These calculated values have been blurred a little, so none is exact

polar orthorhombic HfO2, nearest-neighbor pair of substitutional Mg on the Hf sublattice and F at an O site by approximate HSE06 → stabilization energy of the pair in F_O(-1) + Mg_Hf(-2) → F_O–Mg_Hf(-3) 0.53 eV